GaLu₃O₆ (R-3) was studied in ML-r2SCAN+U and HSE06, where its high-frequency dielectric constant equals 3.69. LaMoN3 (C2/c) was studied in ML-HSE06, on the structure from r2SCAN, where its high-frequency dielectric constant (HSE06) equals 6.42. Within ML-r²SCAN, CsRbSb2H8O10 (P4/m) is found to have a high-frequency dielectric constant of 2.67. VRb₃O₄ (P-43m) was studied in ML-HSE06, where its high-frequency dielectric constant equals 2.47. SbClF₈ (P-1) was studied in ML-r²SCAN, where its r2SCAN electronic dielectric constant equals 2.14. Within ML-HSE06, double perovskite NbLuBa₂O₆ is found to have a high-frequency dielectric constant of 4.26. Ba3Ti2PbO9 (C2/m) was studied in ML-r2SCAN+U and HSE06, where its high-frequency dielectric constant equals 5.16. Within ML-r2SCAN and r2SCAN+rVV10, Rh₃CrCo₂S₈ (R-3m) is found to have a high-frequency dielectric constant of 14.3. Within ML-HSE06, Ag₂CaTe₂ (Pban) is found to have a high-frequency dielectric constant of 8.3. SrSb₄P₂ (Fddd) was studied in ML-HSE06, on the structure from r2SCANh, where its high-frequency dielectric constant (HSE06) equals 14.8. Within ML-r2SCANh, Ba3CaSb2O (P21) is found to have a high-frequency dielectric constant of 7.09. Within ML-HSE06, Sr2HfThP4O16 (Cm) is found to have a high-frequency dielectric constant of 2.80.